Estimates for ideal, clean interfaces

[ML-estimated r2SCAN+rVV10] HgIn(01-12) (R-3m)/YScO3(110) (Pnma) junction (remark: this method failed a lab check: work of separation): ideal work of separation (W_sep) = 0.9 J m⁻²
[ML-estimated r2SCAN+rVV10] Ti2InN(0001) (P63/mmc)/KLaO2(0001) (R-3m) junction (remark: this method failed a lab check: work of separation): ideal work of separation (W_sep) = 0.5 J m⁻²